At the ML-r²SCAN level, Sr2La2(B2O5)(BO3)2 in C2/c shows a total (electronic + ionic) dielectric constant of 11.8.
At the ML-r²SCAN level, amorphous As70Y22Sr8 oxide (remark: a learned potential made the glass) shows an E_form of -2.36 eV atom⁻¹.
According to ML-r2SCAN+rVV10, amorphous Nb2O5-Bi2O3 (molar ratio 88:12) (remark: a learned potential made the glass) has an E_form of -2.72 eV atom⁻¹.
At the ML-r2SCAN+rVV10 level, Zn2AlIrS5 in P1 shows a predicted band gap Eg of 1.67 eV.
According to ML-r2SCAN+rVV10, UTe3O12 in P-1 has a predicted band gap Eg of 2.24 eV.
At the ML-r²SCAN level, Zr8Tc2N2O5 in P2/m shows a bulk elastic modulus of 213 GPa.
According to ML-r2SCAN+rVV10 with HSE06 band edges, Rh (111) on BaWO4 (001) (scheelite type) has an electron Schottky barrier of 2.36 eV.
According to ML-r2SCAN+U, SrMg3Mn2O7 in P1 has a predicted band gap Eg of 1.59 eV.
According to ML-r2SCAN+rVV10, YCuTe2 in Pnma has a CBM effective mass of 0.59 m_0.
At the ML-r2SCAN with HSE06's shift level, amorphous GeO2-SiO2-HfO2-TiO2 (molar ratio 38:29:18:15) (remark: a learned potential made the glass; this method failed a lab check) shows a predicted optical band gap (Tauc) of 4.78 eV.
At the ML-r2SCAN with HSE06's shift level, amorphous Se59Te31Ag10 (remark: a learned potential made the glass; this method failed a lab check) shows a predicted optical band gap (Tauc) of 0.61 eV.
At the ML-r2SCAN+rVV10 level, amorphous H52In48 (2.115 g/cc) (remark: a learned potential made the glass) shows a modulus of elasticity of 65 GPa.
According to ML-r²SCAN, nickel thiogallate in Imma has a bulk elastic modulus of 88 GPa.
According to ML-r²SCAN, the WMo2N3 (10-13) surface in P-31m has a work function Φ of 4.34 eV.
At the ML-r2SCAN with hybrid band edges level, an amorphous GeO0.61N0.26 gate dielectric on 4H-SiC (remark: a learned potential made the glass; this method failed a lab check) shows a conduction-band offset ΔEc (Ge1O0.61N0.26 minus 4H-SiC) of -0.18 eV.
At the ML-r²SCAN level, Ti2AlC in contact with CdZnTe2 (110) shows an interface energy per unit area of 0.11 J/m^2.